Compound & Space group & System & Theory & Remark & Result \\
\hline
amorphous Si54La35Hf11 oxide & - & - & ML-r2SCAN+rVV10 & a learned potential made the glass & density ρ 4.7 g cm⁻³ \\
monoclinic CdCu$_{2}$Ge$_{3}$S$_{8}$ & C2 & (11$\bar{1}$) facet & ML-r2SCAN+rVV10 & - & specific surface energy 0.6 J/m² \\
orthorhombic ZnCu$_{2}$Zr$_{3}$ & Cmmm & - & ML-r2SCAN & - & estimated bandgap energy 0.0 eV \\
tetragonal PuNp$_{3}$Na$_{4}$S$_{8}$ & I$\bar{4}$2m & - & ML-r2SCAN+rVV10, without spin-orbit coupling, over all directions & - & CBM effective mass 8 mₑ \\
interface between Ti$_{3}$Sb and GaN(0001) & - & - & ML-r2SCAN & - & interface energy per unit area -1.3 J/m² \\
a-TiO$_{2}$-Nb$_{2}$O$_{5}$-SiO$_{2}$ (molar ratio 78.9:11.1:10) & - & - & ML-r2SCAN+rVV10 & a learned potential made the glass & density ρ 3.9 g cm⁻³ \\
Cs2PtF6 & P-3m1 & (01-11) surface & ML-r2SCAN & - & specific surface energy 0.2 J/m² \\
Ta$_{40}$Ni$_{31}$B$_{19}$P$_{10}$ amorphous alloy & - & - & ML-r2SCAN & a learned potential made the glass; the modulus is about 15% above a fully relaxed glass's & E 192 GPa \\
P2$_{1}$/m TiS$_{3}$(10$\bar{1}$) on a Fm$\bar{3}$m Mg$_{2}$Sn(111) substrate & - & - & ML-r2SCAN+rVV10 & this method failed a lab check & work of separation (WoS) 0.8 J/m² \\
hexagonal HoBaSi$_{4}$N$_{7}$ & P6$_{3}$mc & calculated at 300 K & ML-r2SCAN & - & k$_{L}$ (no isotope scattering) 11 W/m-K \\
orthorhombic MoW$_{2}$S$_{6}$ & Cmcm & - & ML-r2SCAN & - & CBM effective mass 0.7 mₑ \\
Na$_{0.5}$K$_{0.5}$TaO$_{3}$/BaSnO$_{3}$ heterojunction, coherently strained to (001)-oriented KNbO$_{3}$ & - & - & an ML model of a dielectric-dependent hybrid+SOC & this method failed a lab check & conduction band lineup (BaSnO$_{3}$ measured from K$_{0.5}$Na$_{0.5}$TaO$_{3}$) -0.5 eV \\
monoclinic CN$_{3}$SO$_{2}$F$_{3}$ & P2$_{1}$/c & - & ML-r2SCAN & without LO-TO splitting & top zone-centre optical mode 1732 cm^-1 \\
orthorhombic W$_{3}$Lu$_{2}$O$_{12}$ & Pbcn & - & ML-r2SCAN & - & K$_{0}$ 32 GPa \\
trigonal Zn$_{2}$Ti$_{2}$N & P$\bar{3}$m1 & - & ML-r2SCAN & - & ΔH$_{f}$ -0.9 eV per atom \\
Ru & P63/mmc & dilute P solute & ML-r2SCAN & - & dissolution energy from the elemental solute 0.1 eV \\
Hf2Ga & P-3m1 & - & ML-r2SCAN & - & ΔH$_{f}$ -0.3 eV per atom \\
NbAs5C3 & C2/m & (110) surface & ML-r2SCAN+rVV10 & - & specific surface energy 0.3 J/m² \\
Co$_{3}$Pt in contact with amorphous HfSiO$_{4}$ & - & - & ML-r2SCAN & a learned potential made the glass & unrelaxed work of adhesion 1.1 J/m² \\
Pd(001)/YTaO$_{4}$($\bar{1}$11) & - & - & ML-r2SCAN+rVV10 & this method failed a lab check & interfacial cleavage energy 1.1 J/m² \\
orthorhombic NiMgY & Pnma & - & ML-r2SCAN & - & intraband plasma frequency 3.6 eV \\
Fm$\bar{3}$m K$_{2}$S(111) on a P6$_{3}$/mcm Sc$_{5}$Si$_{3}$(0001) substrate & - & - & ML-r2SCAN+rVV10 & this method failed a lab check & work of separation (WoS) 1.0 J/m² \\
trigonal Cu$_{5}$Y$_{2}$Ge$_{2}$B & P$\bar{3}$m1 & - & ML-r2SCAN+rVV10 & - & average linear thermal expansivity at T = 300 K 14 ×10⁻⁶ K⁻¹ \\
tetragonal RuSrP & P4/nmm & (001) facet & an ML model of the study of adsorption in HSE06+D4 (starting from r2SCAN's structures) & - & energy of adsorption of hydrogen from D4-corrected HSE06 -0.6 eV \\
YMgAlSe4 & Imma & - & ML-r2SCAN+rVV10 & without LO-TO splitting & top zone-centre optical mode 345 cm^-1 \\
trigonal K$_{2}$PtS$_{6}$H$_{6}$ & P$\bar{3}$ & potassium monovacancy (VK) & ML-HSE06 & further charges may be stable & E(0/-) - E$_{VBM}$ 0.7 eV \\
amorphous Zn43Ga22Sn22Fe13 oxide & - & - & ML-r2SCAN & a learned potential made the glass & low-frequency dielectric constant 14 \\
TaS$_{2}$/1L-ZrSe$_{3}$ & - & - & ML-r2SCAN+rVV10 & - & rigid work of separation 0.3 J/m² \\
a-HfO$_{2}$-SrO-Sc$_{2}$O$_{3}$ (molar ratio 52.9:41.3:5.8) & - & - & ML-r2SCAN with HSE06's shift & a learned potential made the glass; this method failed a lab check & estimated Tauc gap energy E$_{T}$ 5.4 eV \\
orthorhombic Ra$_{2}$SiO$_{4}$ & Pnma & neutral radium monovacancy (VRa), under radium-rich conditions & ML-r2SCAN & - & E$_{form}$ 8.8 eV \\
triclinic NbScO$_{4}$ & P$\bar{1}$ & - & ML-r2SCAN+U & - & estimated bandgap energy 3.9 eV \\
Cs7K7Fe8F30 & P21/c & - & ML-r2SCAN+U & - & CBM effective mass 1.0 mₑ \\